Output of a DFT surrogate (not simulated directly).

With ML-r2SCAN meta-GGA, we obtain for the lanthanum rhodium aluminum silicide LaRhAlSi2 (space group I-4m2, No. 119) a bare conduction-electron plasma energy Ep of 3.62 eV.

Calculations on the Ba-Pt-In compound Ba3PtIn3 (space group C2/m, No. 12) with ML-r2SCAN meta-GGA yield a bare conduction-electron plasma energy Ep of 2.67 eV.

With ML-r2SCAN meta-GGA, we obtain for the La-Y-Zn-Ru compound LaYZn4Ru2 (space group P2/m, No. 10) a bare conduction-electron plasma energy Ep of 3.59 eV.

With ML-r2SCAN meta-GGA, we obtain for the Ag-Mg-La compound Ag2Mg3La2 (space group Cmmm, No. 65) a bare conduction-electron plasma energy Ep of 3.87 eV.

Calculations on In15GaGe4 (space group P4/mmm) with ML-r2SCAN meta-GGA yield a bare conduction-electron plasma energy Ep of 8.60 eV.

Calculations on the Ag-Ti-Al compound Ag2TiAl (space group P63/mmc, No. 194) with ML-r2SCAN meta-GGA yield a bare conduction-electron plasma energy Ep of 3.02 eV.

With ML-r2SCAN meta-GGA, we obtain for the Ti-Nb-Ni compound Ti3Nb2Ni2 (space group I4/mmm, No. 139) a bare conduction-electron plasma energy Ep of 4.15 eV.

Calculations on ordered YAs0.25P0.75 (space group Pm-3m, No. 221) with ML-r2SCAN meta-GGA yield a bare conduction-electron plasma energy Ep of 1.63 eV.

With ML-r2SCAN meta-GGA, we obtain for Tm6Hf12As3C6S11 (space group P-31m) a bare conduction-electron plasma energy Ep of 3.17 eV.

With ML-r2SCAN meta-GGA, we obtain for Zr5C4O (space group R-3m, No. 166) a bare conduction-electron plasma energy Ep of 4.27 eV.

With ML-r2SCAN meta-GGA, we obtain for the Y-Ni-Ag compound Y4Ni2Ag5 (space group P2/m, No. 10) a bare conduction-electron plasma energy Ep of 3.68 eV.

Calculations on the Sr-Zr-Mn compound SrZrMn4 (space group F-43m, No. 216) with ML-r2SCAN meta-GGA yield a bare conduction-electron plasma energy Ep of 1.97 eV.